Surrogate-model predictions

Within ML-predicted r2SCAN+rVV10, TiAl(001) (P4/mmm) on BiTi$_8$O$_7$(010) (Cmmm) is found to have a work of separation of 3.29 J/m².
Within ML-predicted r2SCAN+rVV10, Na$_2$Te(110) (Fm$\bar{3}$m) on GeO$_2$(110) (P4$_2$/mnm) is found to have a work of separation of 0.74 J/m².
Within ML-predicted r2SCAN+rVV10, Fm-3m LuN(100) on P4mm BaTiO3(110) is found to have a work of separation of 1.22 J/m².
Within ML-predicted r2SCAN+rVV10, V$_8$N(100) (P4$_2$/mnm) on YCu$_5$(0001) (P6/mmm) is found to have a work of separation of 3.82 J/m².
CuInTe$_2$(110) (I$\bar{4}$2d) on BeS(110) (F$\bar{4}$3m) was studied in ML-predicted r2SCAN+rVV10, where its work of separation equals 0.22 J/m².
Cmce Ga(111) on C2/m Ni3Sn4(001) was studied in ML-predicted r2SCAN+rVV10, where its work of separation equals 1.71 J/m².
YSi$_2$(10$\bar{1}$1) (P6/mmm) on LaCu$_2$(0001) (P6/mmm) was studied in ML-predicted r2SCAN+rVV10, where its work of separation equals 2.41 J/m².
IrGe$_4$(10$\bar{1}$1) (P3$_1$21) on FePt(001) (P4/mmm) was studied in ML-predicted r2SCAN+rVV10, where its work of separation equals 3.91 J/m².
Within ML-predicted r2SCAN+rVV10, BaMg$_2$Sb$_2$(0001) (P$\bar{3}$m1) on Na$_2$S(111) (Fm$\bar{3}$m) is found to have a work of separation of 1.03 J/m².
Within ML-predicted r2SCAN+rVV10, Ca(111) (Fm$\bar{3}$m) on CaMg$_2$As$_2$(10$\bar{1}$1) (P$\bar{3}$m1) (remark: this method failed a lab check: work of separation) is found to have a work of separation of 0.8 J/m².
Within ML-predicted r2SCAN+rVV10, W$_5$Si$_3$(110) (I4/mcm) on PtSn(10$\bar{1}$0) (P6$_3$/mmc) is found to have a work of separation of 2.51 J/m².
Within ML-predicted r2SCAN+rVV10, InGaSb$_2$(112) (P$\bar{4}$m2) [zincblende (110)] on GaSb(110) (F$\bar{4}$3m) is found to have a work of separation of 1.28 J/m².